Predictions of a model fitted to DFT for real and hypothetical materials.

According to ML-r2SCAN, NaNb3O8 (sodium triniobate) (P21/c, no. 14) has a r2SCAN-BTE orientationally averaged lattice thermal conductivity at 300 K in the isotopically pure limit of 2.85 W m-1 K-1.

At the ML-r2SCAN+rVV10 level, LiBTe2 (I-42d, no. 122) (at 300 kelvin) shows a lattice thermal conductivity κ_l in the absence of isotopic disorder of 7.0 W m-1 K-1.

According to ML-r2SCAN+rVV10, MgAu2GeS4 (I-42m) (temperature: 300) has a r2SCAN-BTE orientationally averaged lattice thermal conductivity at 300 K in the isotopically pure limit of 0.73 W m-1 K-1.

At the ML-r2SCAN level, AlTlGa2S4 (Imm2) (at 300 K) shows a lattice thermal conductivity κ_l in the absence of isotopic disorder of 1.49 W m-1 K-1.

At the ML-r2SCAN+rVV10 level, ordered Al2Zn2.25Hg0.75Te4.5S1.5 (R3, no. 146) shows a r2SCAN-BTE orientationally averaged lattice thermal conductivity at 300 K in the isotopically pure limit of 1.77 W m-1 K-1.

According to ML-r2SCAN, SrZnO2 (strontium zinc oxide) (Pmn21, no. 31) (at 300 kelvin) has a lattice thermal conductivity κ_l in the absence of isotopic disorder of 6.1 W m-1 K-1.

At the ML-r2SCAN+rVV10 level, RbMnSb (P4/nmm, no. 129) (at 300 kelvin) shows a lattice thermal conductivity κ_l in the absence of isotopic disorder of 3.3 W m-1 K-1.

At the ML-r2SCAN level, AuAl3O6 (P-1) (at 300 K) shows a lattice thermal conductivity κ_l in the absence of isotopic disorder of 20.4 W m-1 K-1.